crystal; space group; case; theory; remark; result
BaCaSnS4 (001); P21/m; from the bulk band edges; ML-hybrid DFT (HSE06); -; VBM depth below vacuum 4.30 eV
Ti4P3/AlGaN2 (000-1) stack; -; -; ML-DFT (r2SCAN); -; interfacial energy γ 0.44 J m-2
Na2ScYS4; Pmn21; -; ML-DFT (r2SCAN); -; high-frequency dielectric constant ε∞ 4.58
Fe15Ni18Ge10Bi5Pt27; P-3m1; -; ML-DFT (r2SCAN); -; ωp 3.03 eV
Pt3Ni gate electrode on a-Al2O3, with 7 O/nm² at the interface; -; -; ML-DFT (r2SCAN); a learned potential made the glass; unrelaxed work of adhesion 1.71 J m-2
amorphous 65.2Y2O3-13.4Sc2O3-21.4SiO2 (mol%); -; -; ML-DFT (r2SCAN); a learned potential made the glass; predicted gap with tail states 4.15 eV
Sn5Se8; R-3m; -; ML-r²SCAN+rVV10; -; heat of formation -0.41 eV atom⁻¹
Ca3Fe3(AsO4)4; P21/c; -; ML-r²SCAN+U; -; hole mass 40 mₑ